ML-r²SCAN+rVV10 gives MnBeBi8Te7S7 (Ima2) an energy of zero-point lattice vibrations of 24.3 meV/atom.
ML-r2SCAN predicts that Zr3InF15 (R-3c, No. 167) has an energy of zero-point lattice vibrations of 55.4 meV/atom.
ML-r2SCAN predicts that Gd3ONS2 (C2/m) has an energy of zero-point lattice vibrations of 45.1 meV/atom.
ML-r2SCAN predicts that Fe8SiGe3 (P-3m1) has an energy of zero-point lattice vibrations of 37.8 meV/atom.
ML-r2SCAN predicts that Ba7Sn(BO3)6 (R-3) has an energy of zero-point lattice vibrations of 83 meV/atom.
ML-r2SCAN gives PtOsNi2F12 (P1, No. 1) an energy of zero-point lattice vibrations of 56.4 meV/atom.
ML-r2SCAN gives Ti4GePt7 (Pm, No. 6) an energy of zero-point lattice vibrations of 27.7 meV/atom.
ML-r2SCAN gives HgNa2SiS4 (I-4, No. 82) an energy of zero-point lattice vibrations of 39.3 meV/atom.
ML-r²SCAN+U predicts that CoCrF6 (P-1) has an energy of zero-point lattice vibrations of 58.5 meV/atom.
ML-r²SCAN+rVV10 predicts that AlK6Sb3 (P21/m, No. 11) has an energy of zero-point lattice vibrations of 20.5 meV/atom.
ML-r²SCAN+rVV10 gives BaTeS3 (Pnma, No. 62) an energy of zero-point lattice vibrations of 30.0 meV/atom.
ML-r2SCAN gives ZrSnF5 (P21/c, No. 14) an energy of zero-point lattice vibrations of 44.3 meV/atom.
ML-r2SCAN predicts that RhPtSbO6 (P1, No. 1) has an energy of zero-point lattice vibrations of 76 meV/atom.
ML-r2SCAN predicts that LaCa2Sr6 (P-1, No. 2) has an energy of zero-point lattice vibrations of 14.8 meV/atom.
ML-r2SCAN gives Am2O3 (Ia-3) an energy of zero-point lattice vibrations of 45.3 meV/atom.
ML-r2SCAN predicts that C26H22O10 (P-1) has an energy of zero-point lattice vibrations of 207 meV/atom.